Machine-learning estimates, not calculations

Formula & Case & Method & Result \\
\hline
monoclinic HfO$_2$ & cadmium–lutetium defect pair (Cd$_{\mathrm{Hf}}$–Lu$_{\mathrm{Hf}}$) & ML-estimated HSE06 & binding energy (Cd$_{\mathrm{Hf}}^{0}$ + Lu$_{\mathrm{Hf}}^{-}$ ⇌ (Cd$_{\mathrm{Hf}}$-Lu$_{\mathrm{Hf}}$)$^{-}$, positive if bound) 0.48 eV \\
4H-SiC & magnesium–iron defect pair (Mg$_{\mathrm{Si}}$–Fe$_{\mathrm{i}}$) & estimated HSE06 & binding energy (neutral defects, positive if bound) 3.5 eV \\